Rough figures, taken from calculations and perturbed at random.

The approximate HSE06 hybrid DFT binding energy (positive if they attract) (between neutral defects) for Ag(Cd)–In(Cd) in CdTe is 1.6 eV.
As for the W host with Tl solute at T = 900 K, the free energy of segregation to grain boundaries with approximate r2SCAN meta-GGA comes out at about -1.90 eV.
The approximate r2SCAN+rVV10 result for the work of separation of the FeB-type TiB(001)/chalcopyrite-type ZnSnSb2(100) interface (remark: this method failed a lab check: work of separation) is about 2.0 J/m².
Here the shift of the band offsets (In0.5Al0.5P less In0.5Ga0.5P) for arsenic occupying the phosphorus site at the boundary between the In0.5Al0.5P layer and the underlying In0.5Ga0.5P(001) (1.55×10¹⁴ cm⁻²) is given by approximate HSE06 hybrid DFT as -0.01 eV.
We report the approximate HSE06 hybrid DFT binding energy (positive if they attract) (between neutral defects) for W(Mo)–V(S) in 2H-MoS2 as -0.24 eV.
Entry for a Σ5(310) grain boundary in Mo with C in hole 1 and C in hole 2 and O for its tight atom: approximate r2SCAN meta-GGA segregation energy per defect = -1.26 eV.
If approximate r2SCAN meta-GGA is used for the Al host with Os solute at T = 650 K, the resulting free energy of segregation to grain boundaries is -0.58 eV.
Using approximate HSE06 hybrid DFT, we find that the migration barrier (in all three dimensions) for Ar hopping between interstitial positions in garnet Al5Y3O12 (q=0) (remark: In r2SCAN a form with the displaced host atom further from the guest, or the host further rearranged, lies up to 0.5 eV below the lowest compact form) is 0.63 eV.
For the binding energy (positive if they attract) (C_O(+3) + Ta_Hf(+1) → C_O–Ta_Hf(+4)) for C(O)–Ta(Hf) in m-HfO2, the approximate HSE06 hybrid DFT value is about -0.4 eV.
In the approximate HSE06 hybrid DFT description of Si substituting for Al, Ga or In at the In0.5Al0.5As/In0.5Ga0.5As(001) interface (1.44×10¹⁴ cm⁻²), the segregation energy (from the interior of In0.5Al0.5As) is -0.12 eV.
Evaluating the shift of the band offsets (Al0.25Ga0.75As less GaAs) for P in place of As at the interface of Al0.25Ga0.75As on GaAs(001) (1.56×10¹⁴ per cm²) with approximate HSE06 hybrid DFT gives 0.00 eV.
We report the approximate r2SCAN+rVV10 with HSE06 band edges hole barrier from the lower sheet into the upper for WTeS on PtSeS (remark: this method failed a lab check: barrier for holes) as -0.87 eV.
Approximate PBE0 predicts the transition level above valence band (0/-1) for Ga(Hf)–Ti(Hf) in ordered Hf0.5Zr0.5O2 (Pc, ordered alloy phase) to be about 1.49 eV.
For C on N's site next to interstitial H in wurtzite GaN (P63mc), we find the approximate HSE06 hybrid DFT binding energy (positive if they attract) (between neutral defects) to be about 3.43 eV.
As for Pt hopping between interstitial positions in zircon-type ZrSiO4 (q=+2), the migration barrier (along [0 0 1]) with approximate r2SCAN meta-GGA comes out at about 0.90 eV.
